Machine-learning estimates, not calculations

At the ML-predicted hybrid DFT (HSE06) level, a defect pair of an interstitial Cl atom and an interstitial vanadium atom in diamond cubic Si (Fd-3m, No. 227) (remark: shallow levels aren't counted) shows a transition level ε(+1/+2) measured from the VBM of 0.43 eV.
According to ML-predicted hybrid DFT (HSE06), a defect pair of a Hf vacancy and an O interstitial in monoclinic HfO2 (remark: shallow levels aren't counted) has a transition level ε(-6/-4) measured from the VBM of 3.42 eV.
At the ML-estimated hybrid DFT (HSE06) level, a defect pair of Nb substituting for Ga and an interstitial Na atom in zinc-blende GaAs (remark: shallow levels aren't counted) shows a transition level ε(+1/+2) measured from the VBM of 0.33 eV.
At the ML-hybrid DFT (HSE06) level, a defect pair of Nb substituting for La and Sc substituting for La in hexagonal La2O3 (P-3m1, No. 164) (remark: shallow levels aren't counted) shows a transition level ε(-2/-1) measured from the VBM of 4.97 eV.